GdBiFe₂O₆ [P2₁/m, monoclinic]; ML-r²SCAN; ρ 7.96 g/cm³
Sc₆CoGa₂ [P-62m, hexagonal]; ML-r²SCAN; ρ 4.24 g/cm³
Cr₃Sb [Cmm2, orthorhombic]; ML-GGA-PBEsol; ρ 8.37 g/cm³
Pt2TeS4 [P3m1]; ML-r²SCAN+rVV10; ρ 7.36 g/cm³
Ag₂BaSnTe₄ [P1, triclinic]; ML-r²SCAN+rVV10; ρ 6.10 g/cm³
SnNiGa6 [R-3m]; ML-r²SCAN; ρ 6.48 g/cm³
Zr4ZnC2 [P63/mmc]; ML-r²SCAN; ρ 6.25 g/cm³
SiH₂ [P4₃2₁2, tetragonal]; ML-r²SCANh; ρ 1.31 g/cm³
Li₆GeBr₈ [Fm-3m, cubic]; ML-r²SCAN; ρ 3.64 g/cm³
TiNbNiO [P2/m, monoclinic]; ML-r²SCAN+rVV10; ρ 7.23 g/cm³
BaZn2CTaN5 [Cc]; ML-HSE; ρ 5.82 g/cm³
Ca8S7 [Fm-3m]; ML-HSE; ρ 2.45 g/cm³
tantalum oxyphosphate (TaO(PO₄)) [Pca2₁, orthorhombic]; ML-r²SCAN; ρ 4.77 g/cm³
CuMgGe2O6 [C2/c]; ML-r²SCAN; ρ 4.92 g/cm³
RbEu₂MoO₆ [C2/m, monoclinic]; ML-r²SCAN; ρ 6.18 g/cm³
Sc₄Zn₁₄Ge₁₄Mo₃Ru₂₁ [P6₃22, hexagonal]; ML-r²SCAN; ρ 9.2 g/cm³
Mg₂SiBi₂Te₃ [R-3m, rhombohedral]; ML-r²SCAN+rVV10; ρ 6.18 g/cm³
Sc₃Ni₄Sn₂ [P-3m1, trigonal]; ML-r²SCAN; ρ 7.03 g/cm³
Li2ZnAl [P4/m]; ML-r²SCAN; ρ 2.96 g/cm³
Y₄Pa₃SO₁₃ [P2₁, monoclinic]; ML-r²SCAN; ρ 7.24 g/cm³
NbMn₃Co₂Ge₂ [P-4m2, tetragonal]; ML-r²SCAN; ρ 8.27 g/cm³
Pd2Au [P-3m1]; ML-r²SCAN; ρ 14.5 g/cm³
SrZr4(AsO4)6 [R-3]; ML-r²SCAN; ρ 3.79 g/cm³
CoCu₂Sn₂Pd₄Pt₁₀ [Im-3, cubic]; ML-r²SCAN; ρ 16.2 g/cm³